At the ML-r2SCAN meta-GGA level, Ru₄Al₃Si₄ [I4̄3m] shows a fraction of daylight transmitted by a 10-nm-thick film of 32.8 %.
At the ML-r2SCAN meta-GGA level, Ca₃MgNi₁₆GePd₂ [P4/mmm] shows a fraction of daylight transmitted by a 10-nm-thick film of 25.1 %.
According to ML-r²SCAN+rVV10, PdAg₂K₃Br₉ [P3̄m1] has a fraction of daylight transmitted by a 10-nm-thick film of 82.1 %.
At the ML-r2SCAN meta-GGA level, Cu₃RhLa₂Sb₄ [P4̄m2] shows a fraction of daylight transmitted by a 10-nm-thick film of 25.0 %.
At the ML-r2SCAN meta-GGA level, Co₄CdS₈ [F4̄3m] shows a fraction of daylight transmitted by a 10-nm-thick film of 37.1 %.
At the ML-r2SCAN meta-GGA level, MnMo₃ [Fm3̄m] shows a fraction of daylight transmitted by a 10-nm-thick film of 13.3 %.
According to ML-r2SCAN meta-GGA, Ni₂YZr [Cmcm] has a fraction of daylight transmitted by a 10-nm-thick film of 24.3 %.
According to ML-r2SCAN meta-GGA, Sr₂La₉Zn₂₄Si₂Pt₁₃ [Immm] has a fraction of daylight transmitted by a 10-nm-thick film of 28.0 %.
According to ML-r2SCAN meta-GGA, SnNi₃Co₇Zn₂ [I4/mmm] has a fraction of daylight transmitted by a 10-nm-thick film of 24.1 %.
At the ML-r2SCAN meta-GGA level, Sn₂Al₂Sr [P4/nmm] shows a fraction of daylight transmitted by a 10-nm-thick film of 16.0 %.
At the ML-r2SCAN meta-GGA level, AgRhLa₃ [Cmcm] shows a fraction of daylight transmitted by a 10-nm-thick film of 33.5 %.
According to ML-r2SCAN meta-GGA, Zn₄Ce₂Ge₃Si [P4̄m2] has a fraction of daylight transmitted by a 10-nm-thick film of 17.1 %.
At the ML-r2SCAN meta-GGA level, IrAu₃N [Pm3̄m] shows a fraction of daylight transmitted by a 10-nm-thick film of 27.9 %.
According to ML-r2SCAN meta-GGA, MoNb₄Ti₃Zr₂S₅ [P4mm] has a fraction of daylight transmitted by a 10-nm-thick film of 24.0 %.
At the ML-r2SCAN meta-GGA level, Zn7Sn5Pd6Pt16 [Fm-3m] shows a fraction of daylight transmitted by a 10-nm-thick film of 25.1 %.
According to ML-r²SCAN+rVV10, BiZnAs [P1] has a fraction of daylight transmitted by a 10-nm-thick film of 19.7 %.